Y<sub>4</sub>Hf<sub>2</sub>Al<sub>5</sub>Si<sub>2</sub>Ge<sub>3</sub> (0001) surface (space group P6/mmm)
functional: ML-DFT (r2SCAN)
surface energy σ: 1.4 J/m²